These calculated values have been blurred a little, so none is exact

Within approximate DFT-HSE06, a defect pair of Ta incorporated on the Hf sublattice and Ba incorporated on the Hf sublattice in monoclinic hafnium oxide [P2_1/c] is found to have an association energy ((Ba_Hf–Ta_Hf)′′′ from Ba_Hf′′ + Ta_Hf′, energy released on pairing) of -0.31 eV.
Within approximate DFT-r2SCAN, Hf migration by the interstitial mechanism in GaN [P63mc] (wurtzite, charge +2) (remark: In r2SCAN a form with the displaced host atom further from the guest, or the host further rearranged, lies up to 0.1 eV below the lowest compact form) is found to have a migration energy for two-dimensional diffusion in the (0 0 1) plane of 1.57 eV.
C on Al's site next to interstitial O in α-Al2O3 [R-3c] was studied in approximate DFT-HSE06 (remark: C_Al–O_i(-7) is lower with its parts further apart; the host may rearrange around C_Al–O_i(-7); some electrons of C_Al–O_i(-7) may be the host's own; C_Al–O_i(-7) may not be converged; the host may rearrange around C_Al(-3)), where its association energy ((C_Al–O_i)′′′′′′′ from C_Al′′′ + O_i′′ + 2 e⁻, energy released on pairing) equals 0.54 eV.